Estimates from a network trained on simulations for known or invented materials:

ML-HSE run on I₁₃H₁₄Br₂Ti [C2/c, No. 15] finished: estimated E_gap = 2.13 eV
ML-HSE run on Ga₃PdPt₆Au₂ [P4/m, No. 83] finished: estimated E_gap = 0.00 eV
ML-HSE run on CsKCeF₆ [P3̄1c, No. 163] finished: estimated E_gap = 5.57 eV
ML-G0W0 with spin-orbit coupling run on Rb₃SbSO₆ [I4₁/acd, No. 142] finished: estimated E_gap = 5.77 eV
ML-HSE run on Ba₂SrFeN₃ [P3̄, No. 147] finished: estimated E_gap = 0.75 eV
ML-DD-RSH-CAM with spin-orbit coupling run on LiBe₂Al₅Ge₄N₁₂ [Pnma, No. 62] finished: estimated E_gap = 5.59 eV
ML-DD-RSH-CAM with spin-orbit coupling run on Ge₃MoS₃O₃ [C2/c, No. 15] finished: estimated E_gap = 1.97 eV
ML-HSE run on Na₃HTe [Pnma, No. 62] finished: estimated E_gap = 3.43 eV
ML-GW (G₀W₀@r²SCAN) run on In₂HfO₅ [P1̄, No. 2] finished: estimated E_gap = 3.93 eV
ML-HSE run on Li2W5Te12 [P2] finished: estimated E_gap = 1.09 eV
ML-HSE run on C₂₀H₁₀La₂O₁₈ [P1̄, No. 2] finished: estimated E_gap = 3.97 eV
ML-HSE run on BiRhTiO₆ [P312, No. 149] finished: estimated E_gap = 0.09 eV
ML-GW (G₀W₀@HSE06) run on Au₂Ga₂SeS₃ [P4₂2₁2, No. 94] finished: estimated E_gap = 2.91 eV
ML-DD-r²SCANH with spin-orbit coupling run on discandium trisulfide [I4₁md, No. 109] finished: estimated E_gap = 2.16 eV
ML-HSE run on Y₉Zr₃Ge₃Sb₁₉ [Cmmm, No. 65] finished: estimated E_gap = 0.00 eV
an ML model of an optimally tuned hybrid with spin-orbit coupling run on Cu2ZnVTe2S2 [C2] finished: estimated E_gap = 1.01 eV
ML-HSE run on KSi₇P₁₅ [R3m, No. 160] finished: estimated E_gap = 1.64 eV
ML-HSE run on Mg₅CoCu₃Cl₁₆ [I4̄2m, No. 121] finished: estimated E_gap = 1.41 eV
ML-HSE run on Se₁₃H₁₅FP₂O₂ [C2/c, No. 15] finished: estimated E_gap = 2.65 eV
ML-HSE run on Zn2Ni(PO4)2 [P-1] finished: estimated E_gap = 5.22 eV
ML-HSE run on Ra4Li2Ac2Ta3SbO18 [C2/m] finished: estimated E_gap = 5.06 eV
ML-HSE run on C₁₀H₉N₃O₂S₂ [P1̄, No. 2] finished: estimated E_gap = 3.17 eV
ML-HSE run on ZnCr₉Fe₇Sn₂O₄₂ [P1, No. 1] finished: estimated E_gap = 2.19 eV
ML-G0W0 with spin-orbit coupling run on Y₇ScSb₈O₃₂ [C2, No. 5] finished: estimated E_gap = 5.16 eV